Compound; Space group; System; Method; Remark; Result
(10-11)-oriented PdSb surface; No. 194; -; ML-r2SCAN meta-GGA; -; electron work function 4.67 eV
GaCoTi; No. 189; -; ML-r2SCAN meta-GGA; -; formation enthalpy -0.45 eV per atom
Na(110) contact on SiSe2(010); -; -; ML-r2SCAN+rVV10 with HSE06 band edges; this method failed a lab check; n-type SBH 0.28 eV
amorphous B63H37 at 2.005 g/cm³; -; -; ML-r2SCAN+rVV10; a learned potential made the glass; formation energy per atom (E_form) 0.12 eV per atom
MgAs2O6; No. 15; -; ML-r2SCAN+rVV10, averaged at 300 K; -; average effective mass of holes 2.82 m_e
Ti3InN4; No. 221; -; ML-r2SCAN meta-GGA; -; shear modulus 132 GPa
ordered GaAs0.5P0.5; No. 115; interstitial As; ML-r2SCAN with HSE06 band edges; further charges may be stable; trap level E_t − E_v (0/−) 1.06 eV
MoScN3; No. 15; evaluated at temperature T = 300 K; ML-r2SCAN meta-GGA; -; isotopically pure κ_ph 9.2 W/(m·K)
AgInSnS4; Imma; Li on In's site, in the growth that favours it most; ML-r2SCAN+rVV10 with HSE06 band edges; further charges may be stable; defect formation energy at mid-gap 1.37 eV
Ta3MnN4; No. 221; -; ML-r2SCAN meta-GGA; -; orientation-averaged linear expansion coefficient α(300 K) 7.9 ppm/°C
BaNiTaO6; P21/c; -; ML-r2SCAN+U; -; average electron effective mass 7.1 m_e
P17H18N2S2; No. 2; -; ML-r2SCAN+rVV10; -; estimated VBM–CBM gap 2.47 eV
glassy La-Zr-Y-Nb-O (cation ratio La:Zr:Y:Nb = 60:21:11:8); -; -; ML-r2SCAN with HSE06's shift; "a learned potential made the glass; this method failed a lab check"; estimated Tauc band gap 4.80 eV
ordered BaSiAs1.5P0.5; No. 5; -; ML-r2SCAN meta-GGA; -; r2SCAN electronic dielectric constant 9.3
MgLa2Te4; No. 166; neutral Te vacancy, Te-rich regime; ML-r2SCAN+rVV10; -; formation energy E_f 3.44 eV
amorphous Ga82Fe18 oxynitride with 50% N; -; -; ML-r2SCAN meta-GGA; a learned potential made the glass; static dielectric constant ε_0 13.6
MnMo3AsS8O; Pbca; -; ML-HSE06, on the structure from r2SCAN+rVV10; -; HSE06 electronic dielectric constant 9.7
orthorhombic TiNd2O5; -; -; ML-r2SCANh; -; ε_inf 3.99
Fe5NbB2; No. 71; -; ML-r2SCAN meta-GGA; -; formation enthalpy -0.20 eV per atom
AlSb/In0.6875Ga0.3125As0.6875P0.3125 (substrate: InP(110)); -; -; ML-HSE06 with spin–orbit coupling; this method failed a lab check; band offset VBM(first layer) − VBM(second layer) 0.60 eV
amorphous Ga51Zr39Te10 oxide; -; -; ML-r2SCAN+rVV10; a learned potential made the glass; dens. 5.30 g/cc
WCuBa2O6; No. 5; -; ML-r2SCAN meta-GGA; -; estimated VBM–CBM gap 1.15 eV
RhFe6LaSr8O24; No. 221; -; ML-r2SCAN, quasi-harmonic to first order; -; mean linear thermal expansion coefficient at 300 K from r2SCAN 13.7 ppm/°C
Re(10-10)/ML SnS2; -; -; ML-r2SCAN+rVV10 with HSE06 band edges; this method failed a lab check; n-type SBH 0.87 eV